RbGaSe$_{3}$ (P2$_{1}$/c, no. 14) by ML-r2SCAN+rVV10 shifted to the HSE06 gap => long-wavelength refractive index 2.25
Rb$_{2}$K$_{3}$NaBr$_{6}$ (C2/m, no. 12) by ML-r2SCAN+rVV10 shifted to the HSE06 gap => long-wavelength refractive index 1.62
KCoSeS (R3m) by ML-r2SCAN shifted to the HSE06 gap => long-wavelength refractive index 2.81
BiOAt (P3m1, no. 156) by ML-r2SCAN+rVV10 shifted to the HSE06 gap => long-wavelength refractive index 2.94